Learned estimates of DFT results for materials that may not exist (not first-principles results).

## PdRe2O8 [Fddd]
ML-r²SCAN+rVV10 results
shear modulus: 11.6 GPa

## Mg3Cd3SiS8 [P-3m1, No. 164]
ML-r²SCAN+rVV10 results
hole effective mass mh*: 1.16 mₑ

## Zr2VC3 [Pbam, No. 55]
ML-r²SCAN results
bulk modulus: 248 GPa

## amorphous Ta26As8Sb8Te46S12
an ML model of a learned potential results
mass density (ρ): 5.60 g/cm3

## KAgV2Te2O12 [P-3], at 300 K
ML-r²SCAN+U results
κL (isotopically pure): 1.59 W/(m·K)

## MgCuB4C4 [Cm]
ML-r²SCANh results
predicted E_gap: 0.92 eV

## zinc dihydride [I-42d, No. 122], temperature: 300
ML-r²SCAN results
average LTC at 300 K excluding isotope scattering, from r2SCAN Boltzmann transport calculations: 5.9 W/(m·K)

## Co4Cu4Sn3C [P2_1, No. 4]
ML-r²SCAN results
intraband plasma frequency: 2.07 eV

## gallium arsenide (110) covered by TiIr
ML-r²SCAN with HSE06 band edges results
remark: this method failed a lab check
n-type Schottky barrier height: 0.47 eV

## Ca5C2N6 [Pccn, No. 56]
ML-HSE06 results
predicted E_gap: 3.39 eV

## BaSbO(ScO3) [Pnma, No. 62]
ML-r²SCAN results
predicted E_gap: 3.22 eV

## (136) Y4Ni2C5 surface [Pmm2, No. 25]
ML-r²SCAN results
E_vac − EF: 3.11 eV

## VCr14Ir [Im-3m]
ML-r²SCAN results
ΔHf: 0.00 eV atom⁻¹

## La2OsO5 [P1, No. 1], La_Os + Os_La antisite pair, charge: 0
ML-r²SCAN+U results
defect formation energy E_form of a closely spaced antisite pair: 3.08 eV

## PuHf2Fe3H8 [Cmmm]
ML-r²SCAN results
predicted E_gap: 0.00 eV

## PdBi2/ML WSSe (S side down) junction
ML-r²SCAN+rVV10 results
unrelaxed work of separation W_sep: 0.35 J/m²

## a-SiO2/a-HfO2 heterostructure with a ternary oxide interlayer of 75 cation% Tb and 25 cation% Y
ML-r²SCAN results
remark: a learned potential made the glass; this method failed a lab check; the HfO2 is largely crystalline
Vth shift: -0.409 V

## amorphous Al45Si41Y14 oxynitride with 29% N
an ML model of a learned potential results
mass density (ρ): 3.21 g/cm3

## HfO1.71N0.19/ML molybdenum disulfide insulator-semiconductor interface
ML-r²SCAN with hybrid band edges results
remark: a learned potential made the glass; this method failed a lab check
conduction-edge offset (insulator relative to the semiconductor): 2.22 eV

## 4H-SiC (0001) covered by Y5Si3
ML-r²SCAN results
specific interface energy γi: 1.52 J/m²

## W64Al36 metallic glass
ML-r²SCAN results
remark: a learned potential made the glass
energy of formation from the elements: 0.20 eV atom⁻¹

## amorphous Si97Ca3 oxynitride with 64% N
ML-r²SCAN+rVV10 results
remark: a learned potential made the glass
mass density (ρ): 2.85 g/cm3

## Ba3Pd4Se2 [C2/m, No. 12]
ML-r²SCAN+rVV10 results
bulk modulus: 59 GPa

## AgNbO3/K0.5Na0.5Ta0.25Nb0.75O3 on KTaO3(001)
an ML model of a dielectric-dependent hybrid + SOC results
remark: this method failed a lab check
CBO (second layer relative to the first layer): 0.17 eV

## BaPd6Sb4 [P-6m2]
ML-r²SCAN results
intraband plasma frequency: 3.84 eV

## gold (111) deposited on aluminum arsenide (110)
ML-r²SCAN+rVV10 with HSE06 band edges results
remark: this method failed a lab check
n-type Schottky barrier height: 1.00 eV

## bilayer HfBr
ML-r²SCAN+rVV10 results
remark: this method failed a lab check
separation work: 0.288 J/m²

## Zn16Cu8Te3Se21 [Imm2]
ML-r²SCAN results
predicted E_gap: 0.00 eV

## In0.1875Ga0.8125As0.9375P0.0625/InAs0.125P0.875 on Ge(110)
ML-HSE06 + SOC results
remark: this method failed a lab check
CBO (second layer relative to the first layer): -0.06 eV

## Co2AlSi2 (0001) deposited on InGaSb2 (112) [zincblende (110)]
ML-r²SCAN+rVV10 with HSE06 band edges results
remark: this method failed a lab check
n-type Schottky barrier height: -0.12 eV

## Na5AlV6InO19 [P3]
ML-HSE06 results
ion-clamped dielectric constant: 3.54

## zinc tin diphosphide [I-42d, No. 122], migration of the Zn interstitial, ion charge: 2, path: the easiest
ML-HSE06 on a learned potential's paths results
E_mig: 0.58 eV